Machine-learning estimates, not calculations

{"compound": "monoclinic HfO2", "space_group": "P2_1/c, no. 14", "system": "O_i-Al_Hf complex", "method": "ML-HSE", "remark": "shallow levels aren't counted", "acceptor ionization energy (0/−) [eV]": 1.48}